ML-DFT (r2SCAN) predicts that SrZn3O4 (space group P21) has a heat of formation of -1.94 eV atom⁻¹.
ML-DFT (r2SCAN) gives thorium zirconium selenide (Th₆ZrSe₈) (space group #9) a heat of formation of -1.73 eV atom⁻¹.